trigonal Ra2Sn2BiMoO10 in P3m1, (0001) face / ML-r2SCAN / specific surface energy: 0.6 J/m2
trigonal Mg13Rh(CN2)14 in P-3m1, (10-10) face / ML-r2SCAN / specific surface energy: 0.8 J/m2